Machine-learning estimates, not calculations

{"formula": "Li(110)/Si-terminated CoSi(111)", "xc": "surrogate r2SCAN+rVV10", "remark": "this method has passed no lab check, and failed one on pairs that react", "work of separation [J/m^2]": 2.6}
{"formula": "Be(0001) on YF3(111) (β-YF3 structure)", "xc": "surrogate r2SCAN+rVV10", "remark": "this method failed a lab check: a work of adhesion's change between two substrates", "work of separation [J/m^2]": 0.51}
{"formula": "WN(0001)/LaH₂(111) stack", "xc": "surrogate r2SCAN+rVV10", "work of separation [J/m^2]": 4.35}
{"formula": "Hf(10-11)/CoGe(100) stack", "xc": "surrogate r2SCAN+rVV10", "work of separation [J/m^2]": 4.8}
{"formula": "RhSi(110)/AlP(110) stack", "xc": "surrogate r2SCAN+rVV10", "remark": "this method failed a lab check: work of separation", "work of separation [J/m^2]": 1.52}
{"formula": "Ta₂N(11-2-1)/Cu₃Sn(100) stack", "xc": "surrogate r2SCAN+rVV10", "work of separation [J/m^2]": 2.88}
{"formula": "V₃B₄(110)/BaZrO₃(100) stack", "xc": "surrogate r2SCAN+rVV10", "remark": "this method failed a lab check: work of separation", "work of separation [J/m^2]": 2.42}
{"formula": "TbMg(110)/RuAl(110) stack", "xc": "surrogate r2SCAN+rVV10", "work of separation [J/m^2]": 3.25}
{"formula": "TiB₂(10-12)/cubic C(111) stack", "xc": "surrogate r2SCAN+rVV10", "remark": "this method failed a lab check: work of separation", "work of separation [J/m^2]": 5.47}
{"formula": "TiGa₃(001)/K₂O(111) stack", "xc": "surrogate r2SCAN+rVV10", "remark": "this method failed a lab check: work of separation", "work of separation [J/m^2]": 0.46}
{"formula": "CoSi(110)/Cs₂PbCl₆(110) stack", "xc": "surrogate r2SCAN+rVV10", "remark": "this method failed a lab check: work of separation", "work of separation [J/m^2]": 0.9}
{"formula": "Pnma GdGaO3(100) on Fm-3m K2Se(110)", "xc": "surrogate r2SCAN+rVV10", "work of separation [J/m^2]": 1.03}
{"formula": "Im-3m W(110) on Fm-3m BaS(100)", "xc": "surrogate r2SCAN+rVV10", "remark": "this method failed a lab check: work of separation", "work of separation [J/m^2]": 1.19}
{"formula": "ZrNi₃(0001)/MgAu(111) stack", "xc": "surrogate r2SCAN+rVV10", "work of separation [J/m^2]": 2.73}
{"formula": "LaCd(100)/In₄Se₃(010) stack", "xc": "surrogate r2SCAN+rVV10", "remark": "this method failed a lab check: work of separation", "work of separation [J/m^2]": 1.66}
{"formula": "PtGe(001)/MoGe₂(001) stack", "xc": "surrogate r2SCAN+rVV10", "work of separation [J/m^2]": 2.7}